Machine-learning estimates, not calculations

compound, theory, remark, work of separation [J/m²]
I4/mmm Pt2Si(100) on R32 Ni3S2(10-11), ML-r²SCAN+rVV10, -, 1.8
CdZnTe2 (100) [zincblende (110)]/GaSb (110) interface, ML-r²SCAN+rVV10, -, 1
PdSb2 (100)/KCl (100) interface, ML-r²SCAN+rVV10, this method failed a lab check: work of separation, 0.2
Fe3O4 (110)/In (101) interface, ML-r²SCAN+rVV10, -, 0.9